amorphous Al2O3–crystalline TiVC2 interface, with 4.5 interfacial O atoms per nm² | ML-r²SCAN (remark: a learned potential made the glass; this method failed a lab check) | effective work function of the metal on the dielectric 3.89 eV
amorphous ZrO2–largely disordered AgRe interface | ML-r²SCAN (remark: a learned potential made the glass; this method failed a lab check) | effective work function of the metal on the dielectric 4.01 eV
amorphous SiO2–Y3Hf interface | ML-r²SCAN (remark: a learned potential made the glass; this method failed a lab check) | effective work function of the metal on the dielectric 3.22 eV
amorphous Al2O3–crystalline Nb3AlN4 interface, with 7 interfacial O atoms per nm² | ML-r²SCAN (remark: a learned potential made the glass; this method failed a lab check) | effective work function of the metal on the dielectric 5.24 eV
Ba3Cd on amorphous HfO2 | ML-r²SCAN (remark: a learned potential made the glass; this method failed a lab check) | effective work function of the metal on the dielectric 3.23 eV
amorphous Al2O3–crystalline Mo3Rh interface | ML-r²SCAN (remark: a learned potential made the glass; this method failed a lab check) | effective work function of the metal on the dielectric 4.38 eV
amorphous ZrO2–largely disordered BaRu interface | ML-r²SCAN (remark: a learned potential made the glass; this method failed a lab check) | effective work function of the metal on the dielectric 3.46 eV
amorphous HfO2–Ti3Ga interface | ML-r²SCAN (remark: a learned potential made the glass; this method failed a lab check) | effective work function of the metal on the dielectric 3.60 eV
amorphous ZrO2–crystalline Hf3Ti interface, with 7 interfacial O atoms per nm² | ML-r²SCAN (remark: a learned potential made the glass; this method failed a lab check) | effective work function of the metal on the dielectric 3.50 eV
amorphous Al2O3–crystalline Co3NbN4 interface | ML-r²SCAN (remark: a learned potential made the glass; this method failed a lab check) | effective work function of the metal on the dielectric 4.01 eV
amorphous HfSiO4–RuMo interface | ML-r²SCAN (remark: a learned potential made the glass; this method failed a lab check) | effective work function of the metal on the dielectric 4.29 eV
amorphous Al2O3–HfPd interface, with 4.5 interfacial O atoms per nm² | ML-r²SCAN (remark: a learned potential made the glass; this method failed a lab check) | effective work function of the metal on the dielectric 3.98 eV